Formula & Symmetry & Case & Functional & Remark & Result \\
\hline
In0.1875Al0.4375Ga0.375As0.8125P0.1875/GaAs1−xPx (x = 0.1875) heterojunction, pseudomorphic on GaAs(001) & - & - & ML-HSE06+SOC & this method failed a lab check & conduction-band edge of GaAs0.8125P0.1875 above that of In0.1875Al0.4375Ga0.375As0.8125P0.1875 -0.2 eV \\
Li2Ni2Se & Pn-3m & - & ML-hybrid DFT (HSE06) & - & predicted VBM–CBM gap 0.0 eV \\
CdMnCr4S8 & F-43m & (100) surface & ML-DFT (r2SCAN) & - & ionization potential (IP) 5.6 eV \\
Ti2Mn4Al3C3 & C2/c & neutral Al vacancy, Al-rich & ML-DFT (r2SCAN) & - & ΔE_f 2.3 eV \\